Surrogate-model predictions

Compound  Space group  System  Functional  Remark  Result
4H-SiC  P63mc  Nb(Si)-B(Si) associate  surrogate HSE06  shallow levels aren't counted  (1−/2−) double acceptor level above the valence band 3.06 eV
ferroelectric orthorhombic HfO2  -  Ni(i)-Va(O) associate  estimated HSE06  shallow levels aren't counted  (3−/4−) transition level above the valence band 5.67 eV
diamond cubic Si  -  Ru(Si)-C(Si) associate  ML-HSE06  shallow levels aren't counted  (0/1−) acceptor level above the valence band 1.1 eV
low quartz (SiO2)  -  S(O)-Na(Si) associate  surrogate HSE06  shallow levels aren't counted  (1−/3−) transition level above the valence band 5.16 eV
InGaZnO4  P2/m  W(In)-Ti(Ga) associate, ordered alloy structure  ML-predicted HSE06  shallow levels aren't counted  (3+/2+) triple donor level above the valence band 2.32 eV
alpha-Al2O3  R-3c  As on Al's site next to Ta on Al's site  ML-HSE06  shallow levels aren't counted  (2+/1+) double donor level above the valence band 4.57 eV
zinc-blende GaAs  -  Te(As)-Fe(Ga) associate  ML-HSE06  shallow levels aren't counted  (1+/0) donor level above the valence band 0.11 eV
wurtzite GaN  P63mc  F(i)-Ga(N) associate  ML-predicted HSE06  shallow levels aren't counted  (3+/1+) transition level above the valence band 1.18 eV